Learned estimates of DFT results for known or invented materials (not first-principles results)

Calculations on the (110) surface of tetragonal La4Zn3Bi8 (I-42m, #121) with ML-r²SCAN yield a r2SCAN-calculated oxygen adsorption energy ΔE_O of -1.06 eV.